Machine-learning estimates, not calculations

ML-r2SCAN+rVV10 gives a film of hexagonal La (0001) on Li3P (10-10) (remark: this method failed a lab check: work of separation) a work of separation (WoS) of 0.9 J m⁻². ML-r2SCAN+rVV10 gives a film of Si (100) on YCrO3 (001) a work of separation (WoS) of 2.5 J m⁻². ML-r2SCAN+rVV10 gives a film of Pm (0001) on SrZnO2 (100) (remark: this method failed a lab check: work of separation) a work of separation (WoS) of 1.9 J m⁻². ML-r2SCAN+rVV10 predicts that a film of ZnAl2Te4 (100) on WSe2 (0001) has a work of separation (WoS) of 0.2 J m⁻². ML-r2SCAN+rVV10 gives Pm-3m Cu3Au(111) on P212121 GeF2(101) (remark: this method failed a lab check: work of separation) a work of separation (WoS) of 0.7 J m⁻². ML-r2SCAN+rVV10 predicts that a film of Cu (111) on Mg2SiO4 (100) (remark: this method failed a lab check: work of separation) has a work of separation (WoS) of 0.9 J m⁻². ML-r2SCAN+rVV10 gives a film of YCuS2 (100) on PbTe (111) a work of separation (WoS) of 0.4 J m⁻². ML-r2SCAN+rVV10 gives a film of CoSi2 (111) on PrH2 (111) a work of separation (WoS) of 2.8 J m⁻². ML-r2SCAN+rVV10 predicts that a film of Pd2Si (11-21) on β-Co (110) has a work of separation (WoS) of 3.6 J m⁻². ML-r2SCAN+rVV10 predicts that a film of Nb3Si2 (110) on HoRh (110) has a work of separation (WoS) of 3.6 J m⁻². ML-r2SCAN+rVV10 predicts that a film of ZnAl2Se4 (100) on Cu2HgGeS4 (001) has a work of separation (WoS) of 0.3 J m⁻². ML-r2SCAN+rVV10 predicts that a film of HfRu (110) on ilmenite-type CaSnO3 (10-14) (remark: this method failed a lab check: work of separation) has a work of separation (WoS) of 3 J m⁻².